Predictions of a model fitted to DFT for possibly hypothetical materials

tetragonal Zr4Nb2Al5V5Ru4 (space group P4/mmm, no. 123); ML-r2SCAN meta-GGA; lowest plasma frequency: 1.43 eV
tetragonal Ni5HfS2 (space group I4/mmm, no. 139); ML-r2SCAN+rVV10; lowest plasma frequency: 0.94 eV